* Al₀.₁₂₅Ga₀.₈₇₅As₀.₃₇₅P₀.₆₂₅/In₀.₃₇₅Ga₀.₆₂₅As₀.₂₅P₀.₇₅ heterojunction, coherently strained to (001)-oriented GaAs: ML-HSE06 + SOC (remark: this method failed a lab check) E_c(In₀.₃₇₅Ga₀.₆₂₅As₀.₂₅P₀.₇₅) - E_c(Al₀.₁₂₅Ga₀.₈₇₅As₀.₃₇₅P₀.₆₂₅) -0.11 eV
* AlP₀.₈₁₂₅As₀.₁₈₇₅/AlAs heterojunction, coherently strained to (001)-oriented GaAs: ML-HSE06 + SOC (remark: this method failed a lab check) E_c(AlAs) - E_c(AlAs₀.₁₈₇₅P₀.₈₁₂₅) 0.38 eV
* Ga₀.₉₃₇₅In₀.₀₆₂₅As/Ga₀.₆₂₅Al₀.₃₇₅P heterojunction, coherently strained to (001)-oriented GaAs: ML-HSE06 + SOC (remark: this method failed a lab check) E_c(Al₀.₃₇₅Ga₀.₆₂₅P) - E_c(In₀.₀₆₂₅Ga₀.₉₃₇₅As) 0.03 eV
* Al₀.₄₃₇₅Ga₀.₅₆₂₅As₀.₅₆₂₅P₀.₄₃₇₅/AlAs heterojunction, coherently strained to (110)-oriented InP: ML-HSE06 + SOC (remark: this method failed a lab check) E_c(AlAs) - E_c(Al₀.₄₃₇₅Ga₀.₅₆₂₅As₀.₅₆₂₅P₀.₄₃₇₅) 0.24 eV
* AlP₀.₅As₀.₅/Al₀.₂₅Ga₀.₇₅As₀.₅₆₂₅P₀.₄₃₇₅ heterojunction, coherently strained to (001)-oriented GaAs: ML-HSE06 + SOC (remark: this method failed a lab check) E_c(Al₀.₂₅Ga₀.₇₅As₀.₅₆₂₅P₀.₄₃₇₅) - E_c(AlAs₀.₅P₀.₅) 0.40 eV
* Al0.125Ga0.875As0.5625Sb0.4375/In0.8125Al0.1875As on GaSb(001): ML-HSE06 + SOC (remark: this method failed a lab check) E_c(In₀.₈₁₂₅Al₀.₁₈₇₅As) - E_c(Al₀.₁₂₅Ga₀.₈₇₅As₀.₅₆₂₅Sb₀.₄₃₇₅) -0.27 eV
* AlAs/Ge₀.₄₀₆₂₅Si₀.₅₉₃₇₅ heterojunction, coherently strained to (001)-oriented GaAs: ML-HSE06 + SOC (remark: this method failed a lab check) E_c(Si₀.₅₉₃₇₅Ge₀.₄₀₆₂₅) - E_c(AlAs) -0.29 eV
* Ge/Al₀.₅Ga₀.₅As₀.₅₆₂₅P₀.₄₃₇₅ heterojunction, coherently strained to (001)-oriented Si₀.₆₂₅Ge₀.₃₇₅: ML-HSE06 + SOC (remark: this method failed a lab check) E_c(Al₀.₅Ga₀.₅As₀.₅₆₂₅P₀.₄₃₇₅) - E_c(Ge) -0.05 eV